Within ML-r2SCAN+rVV10, AsCsS3Zn (space group No. 14) is found to have an effective hole mass of 2.74 m₀.
Within ML-r2SCAN+rVV10, RbKAgSeCl (space group P4/nmm) is found to have an effective hole mass of 0.94 m₀.
Rb2CdSiS4 (space group I-42m) was studied in ML-r2SCAN+rVV10, where its effective hole mass equals 1.89 m₀.
SrH2As2O6·2H2O (space group No. 20) was studied in ML-r2SCAN, where its effective hole mass equals 7.3 m₀.
Within ML-HSE06 with spin-orbit coupling where it matters, averaged at 300 K, over all directions, Ge7S3Sn6Te10 (space group No. 146) is found to have a direction-averaged hole mass from HSE06 of 0.168 m₀.
PdS6V2 (space group No. 15) was studied in ML-r2SCAN, where its effective hole mass equals 1.73 m₀.
B2Na2Se7 (space group No. 15) was studied in ML-r2SCAN+rVV10, where its effective hole mass equals 1.59 m₀.
Within ML-r2SCAN+rVV10, C16H18N2 (space group No. 2) is found to have an effective hole mass of 6.0 m₀.